Q: What does ML-r2SCAN+rVV10 give for Bi4 Mn4 S5 Se5 (Cm)?
A: The universal anisotropy is 1.0.

Task: estimate the ML-r2SCAN meta-GGA result for Cl1 F1 O1 Se1 (P21).
Answer: vibrational contribution to the free energy at 298 K -2 meV atom⁻¹

Task: estimate the ML-r2SCAN+U and HSE06 result for MgZnW2O8 (P1).
Answer: magnitude of the piezoelectric charge constant under hydrostatic pressure 2.0 pC/N

Task: estimate the ML-r2SCAN shifted to the HSE06 gap result for O7 Ra1 U2 (I41/amd).
Answer: RI at 589 nm 2.1

Task: estimate the ML-r2SCAN meta-GGA result for Ga1 K3 O3 (C2/m) (at T = 300 K).
Answer: percentage of the inverse lifetime of heat-carrying phonons due to four-phonon collisions 18

Task: estimate the ML-r2SCAN+rVV10 result for Ag1 Cr1 Hf1 S4 (P2).
Answer: 11 component of the elastic stiffness tensor in Voigt notation 122 GPa

Q: What does ML-r2SCAN meta-GGA give for Al2 Hf2 N1 Ti5 (C2/m) (remark: probably metallic, and in good metals electrons carry most of the heat)?
A: The lower limit of lattice thermal conductivity is 1.0 W/m-K.

Q: What does ML-r2SCAN meta-GGA give for In1 Na1 O2 (P41212)?
A: The largest shear piezoelectric modulus d is 0.7 pC/N.

Task: estimate the ML-r2SCAN meta-GGA result for CdLa2S2F4 (I4/mmm).
Answer: birefringence magnitude 0.24

Task: estimate the ML-r2SCAN meta-GGA result for Be1 Ge2 O7 Sr2 (P-421m).
Answer: r2SCAN band gap before spin-orbit correction 4.5 eV

Task: estimate the ML-r2SCAN meta-GGA result for Cu1 Ir1 Sn4 (P2/m).
Answer: largest spin magnetic moment in an atom-centered sphere 0.3 Bohr magnetons

Q: What does ML-r2SCAN+rVV10 give for RuTa3S8 (Imm2)?
A: The predicted energy gap including spin-orbit interaction is 0.0 eV.

Q: What does ML-r2SCAN meta-GGA give for N4 Ti7 V1 Zr2 (Fd-3m) (remark: probably metallic, and in good metals electrons carry most of the heat)?
A: The lower limit of lattice thermal conductivity is 1.6 W/m-K.

Q: What does ML-r2SCAN+rVV10 shifted to the HSE06 gap give for Ca1 Na2 Sb2 Yb1 (P-4m2)?
A: The n_⊥c (λ = 589 nm) is 2.8.

Task: estimate the ML-r2SCAN meta-GGA result for Au2 O11 S4 (C2/c).
Answer: energy of cohesion 3.8 eV per atom

Q: What does ML-r2SCAN meta-GGA give for ZrAs3Pd4Pt2Au5 (P6/mmm)?
A: The E_form (SOC) is -0.3 eV per atom.